This document contains no calculations or measurements, only machine-learned estimates of what each named method would give. Some random noise has been added.

ML-r²SCAN+rVV10 puts the work of separation after relaxation for the Au (001)/V-ended VB₂ (0001) junction incorporating 2.2e14 Cl atoms per square centimetre (remark: this method has passed no lab check, and failed one on pairs that react) at 2.92 J/m2.
We report the ML-r2SCAN interfacial work of separation for the Pb (111)/Si-ended RuSi (111) stack with 1.4e15 atoms/cm² of O between the layers (remark: not checked against measurements) as about 0.7 J/m2.
The ML-r2SCAN functional places the film-substrate work of separation (including relaxation, with the impurity remaining on the surface where it is more stable) for the Ru (0001)/PdCoO₂ (011̄2) stack with an amount of S equivalent to 0.42 ML between the layers (remark: not checked against measurements) at about 0.3 J/m2.
Next is Ta (110) on TiN (110) with N impurities at 6.8e14 cm⁻² between them (remark: not checked against measurements), where ML-r2SCAN puts the relaxed work of separation (impurity left on the energetically preferred surface) at about 2.40 J/m2.
For the Pd (001)/YTaO₄ (010) stack with 4.7 B atoms per square nanometre between the layers (remark: this method failed a lab check: a work of adhesion's change between two substrates), the impurity-modified work of separation at the ML-r²SCAN+rVV10 level of theory is 0.9 J/m2.
Evaluating the relaxed film-substrate work of separation for the Ba (110)/Y-ended YB₂ (112̄1) boundary decorated with Cr impurities at 5.8e14 cm⁻² (remark: not checked against measurements) with ML-r2SCAN gives 1.2 J/m2.
In the case of the CuAu (101)/Ni₂Si (210) boundary decorated with an amount of C equivalent to 0.44 ML (remark: this method has passed no lab check, and failed one on pairs that react), the work of adhesion (energy per area to part the interface into relaxed surfaces, leaving the impurity where the energy is lower) from ML-r²SCAN+rVV10 is about 2.5 J/m2.
Evaluating the work of separation (relaxed, with the impurity staying on whichever surface gives the lower energy) for the interface between Rh (111) and CoSi (001) containing 7.3 atoms of Cr per square nanometre (remark: not checked against measurements) with ML-r2SCAN gives 3.9 J/m2.
The predicted work of separation (relaxed separated slabs minus the joined interface, per unit area, with the impurity on its preferred side) for Rh (111) in contact with CaCO₃ (101̄4) across an interface containing H at 11.2 atoms per nm² (remark: this method failed a lab check: a work of adhesion's change between two substrates), using ML-r²SCAN+rVV10, is 0.48 J/m2.
For the Pd (001)/CdF₂ (111) interface with H impurities at 3.2e14 cm⁻² (remark: not checked against measurements), the interfacial work of separation at the ML-r2SCAN level of theory is about 0.59 J/m2.
For a system consisting of an interface holding B at 0.62 monolayer coverage between NiAl (110) and B-ended ZrB₂ (0001) (remark: not checked against measurements), the ML-r2SCAN relaxed work of separation (cost per unit area of detaching the film, with the impurity on the more favourable face) is about 2.3 J/m2.
If you need the relaxed work of separation (impurity left on the energetically preferred surface) for an interface holding 6.1 atoms of N per square nanometre between Sb (0001) and YB₆ (111) (remark: not checked against measurements), ML-r2SCAN gives about 0.3 J/m2.
